Task: estimate the ML-HSE06 with spin–orbit coupling result for the In₀.₀₆₂₅Al₀.₆₂₅Ga₀.₃₁₂₅N/In₀.₀₆₂₅Al₀.₅Ga₀.₄₃₇₅N interface on GaN(0001) (remark: this method failed a lab check).
Answer: Ev(In₀.₀₆₂₅Al₀.₆₂₅Ga₀.₃₁₂₅N) - Ev(In₀.₀₆₂₅Al₀.₅Ga₀.₄₃₇₅N) -0.09 eV

Task: estimate the ML-HSE06 with spin–orbit coupling result for the In₀.₁₈₇₅Al₀.₅Ga₀.₃₁₂₅P/GaSb₀.₁₂₅As₀.₈₇₅ interface on In₀.₁₈₇₅Ga₀.₈₁₂₅As(001) (remark: this method failed a lab check).
Answer: Ev(In₀.₁₈₇₅Al₀.₅Ga₀.₃₁₂₅P) - Ev(GaAs₀.₈₇₅Sb₀.₁₂₅) -0.74 eV

Task: estimate the ML-HSE06 with spin–orbit coupling result for the Al₀.₀₆₂₅In₀.₉₃₇₅As/Ga₀.₃₁₂₅In₀.₆₈₇₅As interface on GaSb(110) (remark: this method failed a lab check).
Answer: Ev(In₀.₉₃₇₅Al₀.₀₆₂₅As) - Ev(In₀.₆₈₇₅Ga₀.₃₁₂₅As) -0.10 eV

Q: What does ML-HSE06 with spin–orbit coupling give for the GaP/In₀.₅₆₂₅Al₀.₄₃₇₅As₀.₉₃₇₅P₀.₀₆₂₅ interface on InP(001) (remark: this method failed a lab check)?
A: The Ev(GaP) - Ev(In₀.₅₆₂₅Al₀.₄₃₇₅As₀.₉₃₇₅P₀.₀₆₂₅) is 0.21 eV.

Task: estimate the ML-HSE06 with spin–orbit coupling result for the Al₀.₃₇₅Ga₀.₆₂₅As₀.₂₅Sb₀.₇₅/Mg₀.₈₇₅Zn₀.₁₂₅Se interface on InP(001) (remark: this method failed a lab check).
Answer: Ev(Al₀.₃₇₅Ga₀.₆₂₅As₀.₂₅Sb₀.₇₅) - Ev(Zn₀.₁₂₅Mg₀.₈₇₅Se) 2.27 eV

Task: estimate the ML-HSE06 with spin–orbit coupling result for MgS0.5625Se0.4375/InP on InP(001) (remark: this method failed a lab check).
Answer: Ev(MgS₀.₅₆₂₅Se₀.₄₃₇₅) - Ev(InP) -1.49 eV

Task: estimate the ML-HSE06 with spin–orbit coupling result for GaAs0.75Sb0.25/GaAs0.875P0.125 on Si(001) (remark: this method failed a lab check).
Answer: Ev(GaAs₀.₇₅Sb₀.₂₅) - Ev(GaAs₀.₈₇₅P₀.₁₂₅) 0.47 eV

Task: estimate the ML-HSE06 with spin–orbit coupling result for the Ga₀.₁₈₇₅In₀.₈₁₂₅P/GaSb interface on InAs(110) (remark: this method failed a lab check).
Answer: Ev(In₀.₈₁₂₅Ga₀.₁₈₇₅P) - Ev(GaSb) -0.84 eV

Q: What does ML-HSE06 with spin–orbit coupling give for the InP₀.₁₂₅As₀.₈₇₅/In₀.₃₁₂₅Al₀.₆₈₇₅As₀.₈₇₅Sb₀.₁₂₅ interface on InP(001) (remark: this method failed a lab check)?
A: The Ev(InAs₀.₈₇₅P₀.₁₂₅) - Ev(In₀.₃₁₂₅Al₀.₆₈₇₅As₀.₈₇₅Sb₀.₁₂₅) is 0.23 eV.

Q: What does ML-HSE06 with spin–orbit coupling give for the Mg₀.₆₈₇₅Cd₀.₃₁₂₅S/In₀.₈₁₂₅Al₀.₁₈₇₅As₀.₈₁₂₅P₀.₁₈₇₅ interface on GaAs(001) (remark: this method failed a lab check)?
A: The Ev(Cd₀.₃₁₂₅Mg₀.₆₈₇₅S) - Ev(In₀.₈₁₂₅Al₀.₁₈₇₅As₀.₈₁₂₅P₀.₁₈₇₅) is -2.13 eV.

Task: estimate the ML-HSE06 with spin–orbit coupling result for MgSe/In0.375Al0.625As0.75P0.25 on Ge(110) (remark: this method failed a lab check).
Answer: Ev(MgSe) - Ev(In₀.₃₇₅Al₀.₆₂₅As₀.₇₅P₀.₂₅) -1.61 eV

Task: estimate the ML-HSE06 with spin–orbit coupling result for the Ge₀.₉₃₇₅Si₀.₀₆₂₅/GaAs₀.₅₆₂₅P₀.₃₇₅Sb₀.₀₆₂₅ interface on GaAs(001) (remark: this method failed a lab check).
Answer: Ev(Si₀.₀₆₂₅Ge₀.₉₃₇₅) - Ev(GaAs₀.₅₆₂₅P₀.₃₇₅Sb₀.₀₆₂₅) 0.55 eV

Task: estimate the ML-HSE06 with spin–orbit coupling result for the GaP₀.₀₆₂₅As₀.₉₃₇₅/Sn₀.₀₃₁₂₅Ge₀.₉₆₈₇₅ interface on Si(001) (remark: this method failed a lab check).
Answer: Ev(GaAs₀.₉₃₇₅P₀.₀₆₂₅) - Ev(Ge₀.₉₆₈₇₅Sn₀.₀₃₁₂₅) -0.70 eV

Q: What does ML-HSE06 with spin–orbit coupling give for the In₀.₁₂₅Al₀.₆₈₇₅Ga₀.₁₈₇₅N/Ga₀.₂₅Al₀.₇₅N interface on GaN(0001) (remark: this method failed a lab check)?
A: The Ev(In₀.₁₂₅Al₀.₆₈₇₅Ga₀.₁₈₇₅N) - Ev(Al₀.₇₅Ga₀.₂₅N) is 0.09 eV.

Q: What does ML-HSE06 with spin–orbit coupling give for the MgTe₀.₆₂₅Se₀.₃₇₅/ZnTe₀.₆₂₅Se₀.₃₇₅ interface on In₀.₈₇₅Al₀.₁₂₅As(001) (remark: this method failed a lab check)?
A: The Ev(MgSe₀.₃₇₅Te₀.₆₂₅) - Ev(ZnSe₀.₃₇₅Te₀.₆₂₅) is -0.59 eV.

Q: What does ML-HSE06 with spin–orbit coupling give for the Hg₀.₂₅Cd₀.₆₈₇₅Mg₀.₀₆₂₅Te/Al₀.₁₂₅In₀.₈₇₅Sb interface on In₀.₈₁₂₅Al₀.₁₈₇₅Sb(001) (remark: this method failed a lab check)?
A: The Ev(Hg₀.₂₅Cd₀.₆₈₇₅Mg₀.₀₆₂₅Te) - Ev(In₀.₈₇₅Al₀.₁₂₅Sb) is -0.49 eV.